# Values estimated by a neural network for possibly hypothetical materials (not calculations)

TiTe2(0001) on top of ZnTe(110) / ML-r2SCAN+rVV10 with HSE06 band edges (remark: this method failed a lab check) / electron barrier height 1.56 eV
Pm-3m RuAl(100) on Pnma Sr2Ge(001) / ML-r2SCAN+rVV10 with HSE06 band edges (remark: this method failed a lab check) / electron barrier height 0.45 eV
TiTc(100) on top of WS2(0001) / ML-r2SCAN+rVV10 with HSE06 band edges (remark: this method failed a lab check) / electron barrier height 0.66 eV
P42/mnm RuO2(101) on F-43m InAs(100) / ML-r2SCAN+rVV10 with HSE06 band edges (remark: this method failed a lab check) / electron barrier height -0.05 eV
P4/mmm MnPt(110) on I4/mmm Sr3Ti2O7(001) / ML-r2SCAN+rVV10 with HSE06 band edges (remark: this method failed a lab check) / electron barrier height 0.29 eV
MgPd(110) on top of MgO(100) / ML-r2SCAN+rVV10 with HSE06 band edges (remark: this method failed a lab check) / electron barrier height 3.16 eV
YP(100) on top of Bi2OS2(001) / ML-r2SCAN+rVV10 with HSE06 band edges (remark: this method failed a lab check) / electron barrier height -0.17 eV
P-3m1 TiTe2(0001) on I4/mmm Ba2HfS4(001) / ML-r2SCAN+rVV10 with HSE06 band edges (remark: this method failed a lab check) / electron barrier height 0.99 eV
P63/mmc RhTe(10-10) on Ibam Ba2ZnBi2(110) / ML-r2SCAN+rVV10 with HSE06 band edges (remark: this method failed a lab check) / electron barrier height 0.36 eV
TiH2(101) on top of GaS(0001) / ML-r2SCAN+rVV10 with HSE06 band edges (remark: this method failed a lab check) / electron barrier height 0.28 eV
Pm-3m LaPd3(111) on R-3 Zn2SiO4(21-31) / ML-r2SCAN+rVV10 with HSE06 band edges (remark: this method failed a lab check) / electron barrier height 1.23 eV
Fm-3m Au(100) on P-3m1 CaMg2N2(0001) / ML-r2SCAN+rVV10 with HSE06 band edges (remark: this method failed a lab check) / electron barrier height 2.69 eV
C2/m Nb6C5(11-1) on I-42d AgInSe2(110) / ML-r2SCAN+rVV10 with HSE06 band edges (remark: this method failed a lab check) / electron barrier height -0.15 eV
Na(110) on top of Ge2As2Te5(0001) / ML-r2SCAN+rVV10 with HSE06 band edges (remark: this method failed a lab check) / electron barrier height -0.19 eV
MoC(11-20) on top of HfSiO4(100) / ML-r2SCAN+rVV10 with HSE06 band edges (remark: this method failed a lab check) / electron barrier height 2.55 eV
Fe(100) on top of AgSbS2(001) (Pnma) / ML-r2SCAN+rVV10 with HSE06 band edges (remark: this method failed a lab check) / electron barrier height 0.80 eV
Pt3Si(110) on top of KBr(110), fit 3 / ML-r2SCAN+rVV10 with HSE06 band edges (remark: this method failed a lab check) / electron barrier height 2.67 eV
tetragonal YSi2(001) on top of InVO4(011) / ML-r2SCAN+rVV10 with HSE06 band edges (remark: this method failed a lab check) / electron barrier height 0.98 eV
HoRh(110) on top of NaCl(100), fit 2 / ML-r2SCAN+rVV10 with HSE06 band edges (remark: this method failed a lab check; 4f levels left out) / electron barrier height 1.49 eV
YRh2(110) on top of SnO2(110), fit 4 / ML-r2SCAN+rVV10 with HSE06 band edges (remark: this method failed a lab check) / electron barrier height -0.39 eV
Pd(111) on top of MgB7(011) / ML-r2SCAN+rVV10 with HSE06 band edges (remark: this method failed a lab check) / electron barrier height 1.27 eV
Pm-3m ScPt3(110) on R-3 Ba2BiSbO6(11-20) / ML-r2SCAN+rVV10 with HSE06 band edges (remark: this method failed a lab check) / electron barrier height 1.18 eV
PdCu3(100) on top of KNdS2(10-14) / ML-r2SCAN+rVV10 with HSE06 band edges (remark: this method failed a lab check; 4f levels left out) / electron barrier height 0.74 eV
Fm-3m TiN(100) on R-3c Al2O3(01-12) / ML-r2SCAN+rVV10 with HSE06 band edges (remark: this method failed a lab check) / electron barrier height 3.37 eV